Compound & Space group & Method & Result \\
\hline
AgCsO$_{10}$P$_2$Si$_2$ & I4mm, No. 107 & ML-r2SCAN+U & longitudinal sound velocity 5.38 km s⁻¹ \\
Br$_7$Ce$_2$Tl & Pnma, No. 62 & ML-r2SCAN+U & volume scaling exponent of the magnetic moment 0.00 \\
KFeAcO5 & C2/c & ML-r2SCAN+U & energy separation to the next conduction band of the same spin 0.09 eV \\
Ba(AsF6)F & P-1 & ML-r2SCAN meta-GGA & strongest IR peak position 663 cm^-1 \\